| Crystal | Symmetry | System | Method | Remark | Result |
|---|---|---|---|---|---|
| Al(001) in contact with CaO(110) | - | - | ML-r²SCAN+rVV10 with HSE06 band edges | - | electron injection barrier 1.25 eV |
| Au(111)/KErS2(10-14) contact | - | - | ML-r²SCAN+rVV10 with HSE06 band edges | this method failed a lab check; 4f levels left out | electron injection barrier 1.37 eV |
| SrCaIr2N2 | P-4m2 | - | ML-r2SCAN | - | estimated band-gap energy 0.00 eV |
| monolayer HfSe2 on Ru(0001) | - | - | ML-r²SCAN+rVV10 | - | unrelaxed interfacial cleavage energy 1.37 J/m^2 |
| Mg4Cu3Ni4Ge3O17 | P3m1 | at 300 K | ML-r²SCAN+U | - | isotopically pure lattice thermal conductivity 11.8 W/mK |
| (P2H6ON)(PHBr3) | Cc, No. 9 | - | ML-r²SCAN+rVV10 | - | estimated band-gap energy 4.13 eV |
| InAs1−xSbx (x = 0.125)/In0.4375Ga0.5625P0.4375Sb0.5625 heterostructure (substrate: InAs(110)) | - | - | ML-HSE06+SOC | this method failed a lab check | conduction-band offset (In0.4375Ga0.5625P0.4375Sb0.5625 minus InAs0.875Sb0.125) 0.48 eV |
| amorphous Nb34Bi58Se8 | - | - | ML-r²SCAN with HSE06's shift | a learned potential made the glass; this method failed a lab check | estimated E_Tauc 1.48 eV |